Throughout this document, values are a machine-learned model's estimates of what the named functional would produce, not calculations or measurements. Some random noise has been added.

For a complex of Br on the N site and Zr on the Ga site in alpha-GaN, the ML-HSE06 pair binding energy (isolated defects minus complex) for neutral defects is about 0.4 eV.
For reference, the ML-HSE06 binding energy (positive if they attract) (between neutral defects) for As on O's site next to interstitial vanadium in α-quartz SiO2 (P3221) is 4.7 eV.
Modelling the Cr_In–Te_P pair in indium(III) phosphide (InP) with ML-HSE06, one finds that the binding energy (positive if they attract) (between neutral defects) is 0.4 eV.
Property: Eb (energy released on pairing) for neutral pair from neutral constituents; system: a vacancy of Ga next to W on Ga's site in wurtzite GaN (P63mc); ML-HSE06 value: 2.3 eV.
The ML-HSE06 value of the E_bind for neutral defects (> 0 is attractive) for the V(O)–As(Mg) complex in MgO is about 3.07 eV.
ML-HSE06 | Ba on Ga's site next to interstitial Cl in zinc-blende GaAs (F-43m) | binding energy E$_{b}$ (neutral defects, > 0 is attractive) | 1.4 eV
For the binding energy (positive if they attract) (between neutral defects) of a vacancy of S next to interstitial Al in zinc-blende ZnS (F-43m), ML-HSE06 yields 3.1 eV.
In this work, the binding energy Eb (energy released on pairing) for neutral defects for Bi on C's site next to interstitial Ti in 3C-SiC (F-43m) at the ML-HSE06 level is 0.31 eV.
Evaluating the binding energy (positive if they attract) (between neutral defects) for a H substitutional on O adjacent to a Ta substitutional on Sn in α-SnO (P4/nmm, tetragonal) with ML-HSE06 gives 0.1 eV.
Next is interstitial Au next to interstitial Hf in 2H-WSe2 (P63/mmc), where ML-HSE06 puts the binding energy (positive if they attract) (between neutral defects) at about 1.1 eV.
